# Predictions of a model fitted to DFT for known or invented materials

compound & symmetry & case & functional & C$_V$ per unit volume [MJ/(m³ K)] \\
\hline
Sn$_5$S$_7$ & C2/m & calculated at 300 K & ML-r²SCAN+rVV10 & 1.60 \\
BiB$_3$O$_6$ & P2$_1$/c & calculated at 300 K & ML-DFT (r2SCAN) & 2.42 \\
K$_5$LiNiSi$_2$O$_8$ & C2/c & calculated at 300 K & ML-r²SCAN+U & 2.06 \\
Sr$_2$Sc$_3$Ga$_7$O$_{17}$ & P6$_3$cm & calculated at 300 K & ML-DFT (r2SCAN) & 2.66 \\
RbAg$_2$GaV$_2$O$_8$ & P-3 & calculated at 300 K & ML-r²SCAN+U & 2.33 \\
ZnGa$_2$SiAs$_4$ & C2 & calculated at 300 K & ML-r²SCAN+rVV10 & 1.72 \\
AgRhF6 & P-1 & at 300 K & ML-DFT (r2SCAN) & 2.56 \\
Rb3CeO4 & P-1 & at 300 K & ML-DFT (r2SCAN) & 1.79 \\
TiAl$_8$C$_7$ & C2/m & calculated at 300 K & ML-DFT (r2SCAN) & 2.41 \\
Cs$_6$Te$_3$WSe$_6$S & Pnma & calculated at 300 K & ML-r²SCAN+rVV10 & 1.00 \\
K$_3$ScSi$_4$ & Pnma & calculated at 300 K & ML-DFT (r2SCAN) & 1.31 \\
NaBTe$_2$ & P-1 & calculated at 300 K & ML-r²SCAN+rVV10 & 1.25 \\
Ca$_2$HfCu$_2$F$_{12}$ & Cmc2$_1$ & calculated at 300 K & ML-DFT (r2SCAN) & 2.68 \\
InHO$_2$ & P1 & calculated at 300 K & ML-r²SCAN+U & 2.55 \\
Mg$_2$Sc$_3$Cd$_4$Sb$_3$O$_{18}$ & P-3m1 & calculated at 300 K & ML-DFT (r2SCAN) & 2.55 \\
RbHoO$_2$ & P6$_3$/mmc & calculated at 300 K & ML-DFT (r2SCAN) & 2.16 \\
K2PdI2Cl4 & I4/mmm & at 300 K & ML-r²SCAN+rVV10 & 1.39 \\
BaMnIrO$_6$ & P2$_1$/c & calculated at 300 K & ML-DFT (r2SCAN) & 2.29 \\
Cr$_9$CuPd$_2$Pt$_4$O$_{24}$ & Cm & calculated at 300 K & ML-DFT (r2SCAN) & 2.83 \\
CaCrAs4O10 & C2/c & at 300 K & ML-r²SCAN+U & 2.13 \\
Sr$_3$LaIrO$_6$ & R-3c & calculated at 300 K & ML-DFT (r2SCAN) & 2.35 \\
GdAlGeO$_5$ & Pbam & calculated at 300 K & ML-DFT (r2SCAN) & 2.76 \\
MgFe2TiO6 & R3 & at 300 K & ML-r²SCAN+U & 3.05 \\
NaLaSe$_4$ & P4/nbm & calculated at 300 K & ML-r²SCAN+rVV10 & 1.53 \\
MgP2 & Pna21 & at 300 K & ML-DFT (r2SCAN) & 1.52 \\
Ca$_5$Au$_2$O$_8$ & I4/mmm & calculated at 300 K & ML-DFT (r2SCAN) & 2.52 \\
Pb$_8$In$_{15}$AlO$_{40}$ & Cm & calculated at 300 K & ML-DFT (r2SCAN) & 2.43 \\
Ba$_3$Al$_6$Pd$_4$Se$_4$O$_{16}$ & P-1 & calculated at 300 K & ML-DFT (r2SCAN) & 1.96 \\
Be$_5$AlZnCr$_3$S$_{12}$ & P-31m & calculated at 300 K & ML-DFT (r2SCAN) & 2.11 \\
GaIrV$_2$O$_8$ & Cm & calculated at 300 K & ML-r²SCAN+U & 2.53 \\
InGa2AlO6 & P63/mcm & at 300 K & ML-DFT (r2SCAN) & 2.79 \\
BaGa$_2$SiO$_6$ & C2/c & calculated at 300 K & ML-DFT (r2SCAN) & 2.04 \\